Machine-learning estimates, not calculations

{"formula": "LuMg (111)/B6As (0001)", "xc": "estimated r²SCAN+rVV10", "remark": "this method failed a lab check: work of separation", "ideal work of separation (W_sep) [J/m^2]": 3.43}
{"formula": "Im-3m Mo(100) on P6/mmm YGa2(10-11)", "xc": "estimated r²SCAN+rVV10", "ideal work of separation (W_sep) [J/m^2]": 3.36}
{"formula": "Cu2GeTe3 (010)/ScGe2 (010)", "xc": "estimated r²SCAN+rVV10", "ideal work of separation (W_sep) [J/m^2]": 1.18}
{"formula": "HfIr3 (111)/SnO2 (101)", "xc": "estimated r²SCAN+rVV10", "remark": "this method failed a lab check: work of separation", "ideal work of separation (W_sep) [J/m^2]": 3.01}
{"formula": "hexagonal NbN (10-12)/BaPd (010)", "xc": "estimated r²SCAN+rVV10", "ideal work of separation (W_sep) [J/m^2]": 1.99}
{"formula": "Fm-3m NbN(100) on P63/mmc Ti2AlC(0001)", "xc": "estimated r²SCAN+rVV10", "ideal work of separation (W_sep) [J/m^2]": 3.87}
{"formula": "Ni (001) bonded to rutile-structured IrO2 (101)", "xc": "estimated r²SCAN+rVV10", "remark": "this method has passed no lab check, and failed one on pairs that react", "separation work [J/m^2]": 3.47}
{"formula": "YGa2 (0001)/IrSi (011)", "xc": "estimated r²SCAN+rVV10", "ideal work of separation (W_sep) [J/m^2]": 3.4}
{"formula": "CaCl2 (100)/ZnIn2Te4 (001)", "xc": "estimated r²SCAN+rVV10", "ideal work of separation (W_sep) [J/m^2]": 0.2}
{"formula": "LaNi2 (111)/SrPd5 (11-21)", "xc": "estimated r²SCAN+rVV10", "ideal work of separation (W_sep) [J/m^2]": 3}
{"formula": "P63/mcm Hf5Al3N(10-10) on P21/c LaTaO4(100)", "xc": "estimated r²SCAN+rVV10", "remark": "this method failed a lab check: work of separation", "ideal work of separation (W_sep) [J/m^2]": 1.2}
{"formula": "I-4 Zr3Te(100) on Pm-3m LuMg(100)", "xc": "estimated r²SCAN+rVV10", "ideal work of separation (W_sep) [J/m^2]": 2.47}
{"formula": "Fm-3m ErSb(100) on R-3 NiTiO3(0001)", "xc": "estimated r²SCAN+rVV10", "remark": "this method failed a lab check: work of separation", "ideal work of separation (W_sep) [J/m^2]": 1.71}
{"formula": "Pnma NiGe(001) on R-3m PtCoO2(11-20)", "xc": "estimated r²SCAN+rVV10", "ideal work of separation (W_sep) [J/m^2]": 2.57}
{"formula": "CoSn2 (110)/IrO2 (100)", "xc": "estimated r²SCAN+rVV10", "ideal work of separation (W_sep) [J/m^2]": 2.43}
{"formula": "Er (0001)/ScB2 (0001)", "xc": "estimated r²SCAN+rVV10", "ideal work of separation (W_sep) [J/m^2]": 4.69}
{"formula": "TiSi2 (111) (Fddd)/TaRu (111)", "xc": "estimated r²SCAN+rVV10", "ideal work of separation (W_sep) [J/m^2]": 4.54}
{"formula": "Pm-3m PdCu3(100) on P63/mmc Ru(10-11)", "xc": "estimated r²SCAN+rVV10", "ideal work of separation (W_sep) [J/m^2]": 4.39}
{"formula": "V2B3 (010)/InF3 (0001)", "xc": "estimated r²SCAN+rVV10", "remark": "this method failed a lab check: work of separation", "ideal work of separation (W_sep) [J/m^2]": 2.27}
{"formula": "I4/mcm Zr2Ni(110) on Fm-3m PbSe(100)", "xc": "estimated r²SCAN+rVV10", "remark": "this method failed a lab check: work of separation", "ideal work of separation (W_sep) [J/m^2]": 2.33}
{"formula": "Ir4Si5 (001)/TiSi2 (111) (Fddd)", "xc": "estimated r²SCAN+rVV10", "ideal work of separation (W_sep) [J/m^2]": 2.85}
{"formula": "Ta5B6 (010)/TiSi (001)", "xc": "estimated r²SCAN+rVV10", "ideal work of separation (W_sep) [J/m^2]": 3.87}
{"formula": "R-3c Ni3C(10-14) on P42/mnm Ti2N(110)", "xc": "estimated r²SCAN+rVV10", "ideal work of separation (W_sep) [J/m^2]": 5.59}
{"formula": "Pd20Te7 (11-20)/SnO2 (100)", "xc": "estimated r²SCAN+rVV10", "remark": "this method failed a lab check: work of separation", "ideal work of separation (W_sep) [J/m^2]": 0.78}